Learned estimates of DFT results for materials that may not exist (not simulated directly).

crystal & symmetry & functional & result \\
\hline
Al8 Ca1 Mg4 & Pbcn & ML-r²SCAN & plasma frequency 5.3 eV \\
Cu1 Ga12 Mn2 Sr6 Zn9 & P4/nmm & ML-r²SCAN & plasma frequency 3.9 eV \\
Ge2 Nd1 Ni1 Zn1 & I$\bar{4}$m2 & ML-r²SCAN & plasma frequency 4.2 eV \\
In2 Pd8 Pt3 Sn1 Y9 & Amm2 & ML-r²SCAN & plasma frequency 3.0 eV \\
C1 Ge1 Hf2 Hg2 N2 Zr1 & Pm & ML-r²SCAN & plasma frequency 4.2 eV \\
As2 Co1 Y6 & P$\bar{6}$2m & ML-r²SCAN & plasma frequency 1.8 eV \\
Ba1 Ca4 Ce2 Cu2 La1 & Pm$\bar{3}$m & ML-r²SCAN & plasma frequency 2.0 eV \\
SrPd2Pb & P63/mmc & ML-r²SCAN & plasma frequency 5.4 eV \\
Hf1 Pt5 Sc4 & P4/mmm & ML-r²SCAN & plasma frequency 6.4 eV \\
Ca2NiB10 & Pbam & ML-r²SCAN & plasma frequency 1.7 eV \\
Ge1 In1 Te10 Y12 & P3m1 & ML-r²SCAN+rVV10 & plasma frequency 2.7 eV \\
Ba3 Na2 Zn3 & P6$_3$mc & ML-r²SCAN & plasma frequency 1.9 eV \\
Al4 Ir2 Re3 W1 & P4mm & ML-r²SCAN & plasma frequency 4.1 eV \\
Te2 Yb1 & P4/nmm & ML-r²SCAN+rVV10 & plasma frequency 4.3 eV \\
Mg2 Ni4 Pt5 & C2/m & ML-r²SCAN & plasma frequency 4.0 eV \\
InGa3Cu8Sn3Au & P2 & ML-r²SCAN & plasma frequency 6.2 eV \\
Al1 Mg1 Ti6 & P4/mmm & ML-r²SCAN & plasma frequency 2.0 eV \\
Au1 Pt3 Zn8 & I4/mmm & ML-r²SCAN & plasma frequency 7.1 eV \\
Bi1 Pd1 S6 Sc2 & P2$_1$/m & ML-r²SCAN+rVV10 & plasma frequency 1.6 eV \\
In1 N2 Ti1 W1 & P4/nmm & ML-r²SCAN & plasma energy ħω_p (r2SCAN) 4.6 eV \\
BaRuSb2 & P4/nmm & ML-r²SCAN+rVV10 & plasma frequency 4.2 eV \\
Sr3MgIn2 & Cmmm & ML-r²SCAN & plasma frequency 4.3 eV \\
Al11 Co1 Mg17 & Cm & ML-r²SCAN & plasma frequency 3.4 eV \\
Fe2 O10 Sc3 & R$\bar{3}$m & ML-r²SCAN & plasma frequency 1.5 eV \\